| formula | space group | case | theory | remark | result |
|---|---|---|---|---|---|
| triclinic ZrMg4N4 | P-1 | oxygen substitutional on nitrogen | ML-HSE06 | further charges may be stable | donor level (+1/0) above E_v 2.36 eV |
| Y4FeAu | P-1 | - | ML-r2SCAN | - | ΔE_f -0.24 eV/atom |
| cubic Ca2NF | Fd-3m | carbon substitutional on nitrogen | ML-DD-RSH-CAM | further charges may be stable | acceptor level (0/-1) above E_v 2.84 eV |
| amorphous Zr0.41Ta0.32Sc0.15La0.12O2.02 | - | - | ML-r²SCAN+rVV10 | a learned potential made the glass | density ρ 6.37 g/cc |
| amorphous Sb53Sr47 oxynitride with 22% N | - | - | ML-r2SCAN | a learned potential made the glass | energy of formation -1.97 eV/atom |
| GaY on amorphous Al2O3 | - | - | ML-r2SCAN | a learned potential made the glass; this method failed a lab check | WF_eff 3.41 eV |
| Zr on top of F-terminated diamond(100) | - | - | ML-r2SCAN | - | interface energy per unit area -2.50 J/m^2 |
| tetragonal Ag4Zr2Ba(101) | I4/mmm | - | ML-r2SCAN | - | vacuum work function 2.92 eV |
| KLi2Te | R3m | - | ML-r²SCAN+rVV10 | - | bulk modulus B_0 13.4 GPa |
| monoclinic HgSe3 | C2 | - | ML-r²SCAN+rVV10 | - | isotropic average of the lattice thermal conductivity tensor at 300 K without isotopic disorder (phonon Boltzmann equation, r2SCAN meta-GGA) 0.67 W/mK |
| In0.125Ga0.875As0.875P0.125–AlGaAs (18.75% Al) heterointerface grown on GaAs(001) | - | - | ML-HSE06+SOC | this method failed a lab check | VBM of In0.125Ga0.875As0.875P0.125 relative to Al0.1875Ga0.8125As 0.10 eV |
| interface between RuAl(110) and TaN-terminated TaN(11−21) (ε-TaN structure) | - | - | ML-r²SCAN+rVV10 | this method failed a lab check | W_sep 3.46 J/m^2 |
| Co3Mn/ZrO2 interface, interfacial oxygen 2 nm⁻² | - | - | ML-r2SCAN | a learned potential made the glass; this method failed a lab check | WF_eff 4.48 eV |
| amorphous Hf0.85Ta0.11La0.04Ox | - | - | ML-r²SCAN+rVV10 | a learned potential made the glass | Young's modulus (Y) 142 GPa |
| tetragonal Al2Zn5S8(100) | I-4m2 | - | ML-r2SCAN | - | ionisation energy 6.51 eV |
| tetragonal Mn2In5La(112) | P4/mmm | - | ML-PBEsol | - | surface energy γ 0.91 J/m^2 |
| Ba0.5Pb0.5Hf0.5Ti0.5O3–BiScO3 heterointerface grown on LaInO3(001) | - | - | an ML model of a dielectric-dependent hybrid+SOC | this method failed a lab check | CBM of BiScO3 relative to Ba0.5Pb0.5Hf0.5Ti0.5O3 -0.07 eV |
| tetragonal RhFeCaSb2 | I-4m2 | - | ML-r2SCAN | - | plasma energy ħω_p 2.10 eV |
| monoclinic Be2Ge2As3P | C2 | silicon substitutional on arsenic | ML-HSE06 | further charges may be stable | acceptor level (0/-1) above E_v 0.10 eV |
| Pnma YF3(010) on Ibam Ba2ZnAs2(010) | - | - | ML-r²SCAN+rVV10 | this method failed a lab check | W_sep 0.52 J/m^2 |
| rhombohedral RbErS2(0001) on a monoclinic As2Te3(001) substrate | - | - | ML-r²SCAN+rVV10 with HSE06 band edges | 4f levels left out | VBM of RbErS2 relative to As2Te3 0.30 eV |
| triclinic C15H11NO3 | P-1 | - | ML-HSE06 | - | predicted E_g 3.09 eV |
| amorphous 67.5PbO–32.5Ta$_{2}$O$_{5}$ (mol%) | - | - | ML-r²SCAN+rVV10 | a learned potential made the glass | Young's modulus (Y) 46.7 GPa |
| AlAsSb (87.5% Sb)–InGaAs (81.25% In) heterointerface grown on GaSb(110) | - | - | ML-HSE06+SOC | this method failed a lab check | CBM of In0.8125Ga0.1875As relative to AlAs0.125Sb0.875 -1.46 eV |
| monolayer MoTe2 on Sb(01-12) | - | - | ML-r²SCAN+rVV10 | - | unrelaxed W_sep 0.37 J/m^2 |
| interface between Tl(0001) and BaO-terminated BaSnO3(001) (cubic perovskite structure) | - | - | ML-r²SCAN+rVV10 | this method failed a lab check | W_sep 0.52 J/m^2 |
| monoclinic Al4Ta3K3Se15S6 | P2_1/c | - | ML-r²SCANh | - | static ε_r 8.5 |
| amorphous lanthanum silicon aluminum oxynitride (La0.46Si0.42Al0.12O1.513N0.132) | - | - | ML-r²SCAN+rVV10 | a learned potential made the glass | formation energy E_f -3.26 eV/atom |
| Ca2SnO4 | Pnma | Ca and Sn on each other's sites, charge: 0 | ML-r2SCAN | - | energy required to interchange two atoms on nearby lattice sites 2.28 eV |
| amorphous silicon calcium aluminum oxynitride (Si0.87Ca0.07Al0.06O0.33N1.046) | - | - | ML-r²SCAN+rVV10 | a learned potential made the glass | density ρ 2.94 g/cc |
| triclinic Zn2Ge5O12(10-4) | P-1 | - | ML-r2SCAN | - | surface energy γ 1.01 J/m^2 |
| CrP2 on top of BAs(001) | - | - | ML-r2SCAN | - | interface energy per unit area 1.37 J/m^2 |